Surrogate-model predictions

- R-3m CuGaO2(01-12) on I-42d AgGaS2(101): ML-r²SCAN+rVV10 work of separation W_sep 0.98 J m-2
- Pm-3m ScPt(110) on C2/c Y2SiO5(20-1): ML-r²SCAN+rVV10 (remark: this method failed a lab check: work of separation) work of separation W_sep 1.48 J m-2
- Ce(001) bonded to NaTaO3(120): ML-r²SCAN+rVV10 (remark: this method failed a lab check: a work of adhesion's change between two substrates) work of separation W_sep 1.57 J m-2
- Zr(0001) bonded to RhSi(001): ML-r²SCAN+rVV10 (remark: this method has passed no lab check, and failed one on pairs that react) work of separation W_sep 3.97 J m-2
- AgInTe2(001) [I-42d]/MgSe2(100) [Pa-3] stack: ML-r²SCAN+rVV10 work of separation W_sep 0.44 J m-2
- LaMg3(111) [Fm-3m]/AlGaN2(110) [Pmc21] [wurtzite (10-10)] stack: ML-r²SCAN+rVV10 (remark: this method failed a lab check: work of separation) work of separation W_sep 2.39 J m-2
- TaN(11-20) [P-62m]/TaB2(10-11) [P6/mmm] stack: ML-r²SCAN+rVV10 work of separation W_sep 2.1 J m-2
- I4/mcm Ir3Si(110) on Fm-3m Co2MnGa(110): ML-r²SCAN+rVV10 work of separation W_sep 4.88 J m-2
- MoO2(100) [P42/mnm]/NbRu(101) [P4/mmm] stack: ML-r²SCAN+rVV10 work of separation W_sep 2.77 J m-2
- MoC(10-11) [P-6m2]/ScS(100) [Fm-3m] stack: ML-r²SCAN+rVV10 work of separation W_sep 2.69 J m-2
- Sb(0001) bonded to Li2O(111): ML-r²SCAN+rVV10 (remark: this method failed a lab check: a work of adhesion's change between two substrates) work of separation W_sep 0.29 J m-2
- CuSe2(010) [Pnnm]/CoSi2(111) [Fm-3m] stack: ML-r²SCAN+rVV10 work of separation W_sep 1.14 J m-2